| Formula | Symmetry | Theory | Remark | Result |
|---|---|---|---|---|
| Cs4PbF6 | P-3c1 | ML-r²SCAN | - | elastic shear modulus 10 GPa |
| LaO6ScSn | Cc | ML-r2SCAN+U | - | predicted energy gap 3.2 eV |
| amorphous 20.9Ga2O3–37.8BaO–14.2In2O3–27SnO2 (mol%) | - | ML-r2SCAN+rVV10 | a learned potential made the glass | formation energy -2.2 eV/atom |
| Ni3Ge(110)/KTaO3(110) | - | ML-r2SCAN+rVV10 with HSE06 band edges | this method failed a lab check | barrier height Φ_Bn 0.0 eV |